rhombohedral Ca<sub>3</sub>LaPd<sub>8</sub> in No. 160 by ML-DFT (r2SCAN) -> plasma frequency ω<sub>p</sub> 3.2 eV
tetragonal In<sub>4</sub>La<sub>2</sub>Pd<sub>3</sub>Sn in No. 115 by ML-DFT (r2SCAN) -> plasma frequency ω<sub>p</sub> 4.0 eV
orthorhombic La<sub>2</sub>Pd<sub>5</sub>Y in No. 71 by ML-DFT (r2SCAN) -> plasma frequency ω<sub>p</sub> 3.5 eV
V4Cr2Ag3Se12 in F-43m by ML-r2SCAN+rVV10 -> plasma frequency ω<sub>p</sub> 1.0 eV
Rh4Sn3Ge in P3m1 by ML-DFT (r2SCAN) -> plasma frequency ω<sub>p</sub> 5.2 eV
Ta3Nb3Ni6Sn in P3m1 by ML-DFT (r2SCAN) -> plasma frequency ω<sub>p</sub> 2.1 eV
tetragonal Pd<sub>2</sub>SrZn<sub>2</sub> in No. 139 by ML-DFT (r2SCAN) -> plasma frequency ω<sub>p</sub> 4.9 eV
orthorhombic Al<sub>7</sub>Co<sub>9</sub>Ni<sub>3</sub>Ru<sub>14</sub> in No. 47 by ML-DFT (r2SCAN) -> plasma frequency ω<sub>p</sub> 3.1 eV
V3Ni4 in Fm-3 by ML-DFT (r2SCAN) -> plasma frequency ω<sub>p</sub> 2.1 eV
Co3Cu2Ge in Cmmm by ML-DFT (r2SCAN) -> plasma frequency ω<sub>p</sub> 4.6 eV
tetragonal Nb<sub>5</sub>Pd<sub>5</sub>Te<sub>2</sub> in No. 115 by ML-DFT (r2SCAN) -> plasma frequency ω<sub>p</sub> 2.7 eV
cubic CaSc<sub>2</sub>Sn<sub>3</sub> in No. 220 by ML-DFT (r2SCAN) -> plasma frequency ω<sub>p</sub> 2.1 eV